| crystal | theory | remark | electron barrier from the first layer into the second [eV] |
|---|---|---|---|
| In0.0625Al0.8125Ga0.125As0.3125Sb0.6875/InxAl1−xAs (x = 0.6875) heterostructure on InP(001) | ML-HSE06+SOC | this method failed a lab check | -0.70 |
| In0.5625Al0.1875Ga0.25As/InxGa1−xP (x = 0.625) heterostructure on In0.32Ga0.68As(110) | ML-HSE06+SOC | this method failed a lab check | 0.14 |
| InAs1−xPx (x = 0.25)/Si1−xSnx (x = 0.09375) heterostructure on InAs(110) | ML-HSE06+SOC | this method failed a lab check | -0.11 |
| In0.25Ga0.75As0.25Sb0.75/Hg0.25Zn0.25Cd0.5Te heterostructure on InAs(110) | ML-HSE06+SOC | this method failed a lab check | 0.35 |
| GaAs0.9375P0.0625/Al0.0625Ga0.9375As0.375P0.625 on AlAs0.5P0.5(001) | ML-HSE06+SOC | this method failed a lab check | 0.15 |
| In0.3125Al0.6875P/AlAs0.875P0.125 on Al0.125Ga0.875P(001) | ML-HSE06+SOC | this method failed a lab check | -0.03 |
| germanium/Si0.6875Ge0.1875Sn0.125 heterostructure on Si0.59Ge0.41(001) | ML-HSE06+SOC | this method failed a lab check | -0.33 |
| AlAs1−xSbx (x = 0.25)/In0.25Al0.75As0.5625Sb0.4375 heterostructure on InP(001) | ML-HSE06+SOC | this method failed a lab check | 0.29 |
| In0.8125Al0.1875Sb/AlAs0.125Sb0.875 on Al0.75Ga0.25Sb(001) | ML-HSE06+SOC | this method failed a lab check | 0.36 |
| In0.625Al0.25Ga0.125As/In0.6875Ga0.3125As0.1875Sb0.8125 heterostructure on InP(001) | ML-HSE06+SOC | this method failed a lab check | 0.22 |
| aluminum antimonide/In0.25Al0.125Ga0.625As heterostructure on AlP0.625Sb0.375(001) | ML-HSE06+SOC | this method failed a lab check | -0.30 |
| AlxGa1−xSb (x = 0.9375)/AlAs1−xSbx (x = 0.875) heterostructure on In0.75Al0.25As(001) | ML-HSE06+SOC | this method failed a lab check | 0.01 |
| InxGa1−xAs (x = 0.125)/Al0.625Ga0.375As0.1875P0.8125 heterostructure on Si(110) | ML-HSE06+SOC | this method failed a lab check | 0.04 |
| In0.3125Ga0.6875As0.25Sb0.75/In0.125Al0.5625Ga0.3125Sb heterostructure on InP(110) | ML-HSE06+SOC | this method failed a lab check | 0.22 |
| InxGa1−xAs (x = 0.75)/Si1−xGex (x = 0.96875) heterostructure on InP(001) | ML-HSE06+SOC | this method failed a lab check | 0.25 |
| InxAl1−xP (x = 0.25)/In0.1875Al0.1875Ga0.625As0.75Sb0.25 heterostructure on GaAs(110) | ML-HSE06+SOC | this method failed a lab check | 0.05 |
| MgS1−xSex (x = 0.8125)/In0.375Al0.625As0.5625Sb0.4375 heterostructure on GaAs(110) | ML-HSE06+SOC | this method failed a lab check | -0.21 |
| aluminum phosphide/AlxGa1−xAs (x = 0.3125) heterostructure on Al0.5625Ga0.4375As(110) | ML-HSE06+SOC | this method failed a lab check | 0.44 |
| GaAs1−xPx (x = 0.125)/GaAs1−xSbx (x = 0.9375) heterostructure on InP(001) | ML-HSE06+SOC | this method failed a lab check | 0.56 |
| Si0.6875Ge0.28125Sn0.03125/AlAs1−xPx (x = 0.75) heterostructure on GaAs(110) | ML-HSE06+SOC | this method failed a lab check | 0.02 |
| In0.5Al0.0625Ga0.4375As0.75P0.25/ZnSe0.8125Te0.1875 on InP(110) | ML-HSE06+SOC | this method failed a lab check | 0.34 |
| In0.125Ga0.875As0.3125Sb0.6875/InP1−xSbx (x = 0.5) heterostructure on AlSb(110) | ML-HSE06+SOC | this method failed a lab check | 0.13 |
| HgxCd1−xSe (x = 0.125)/Zn0.125Cd0.125Mg0.75Te heterostructure on CdTe(001) | ML-HSE06+SOC | this method failed a lab check | 1.57 |
| InxGa1−xAs (x = 0.5)/InxAl1−xAs (x = 0.875) heterostructure on InAs(001) | ML-HSE06+SOC | this method failed a lab check | 0.08 |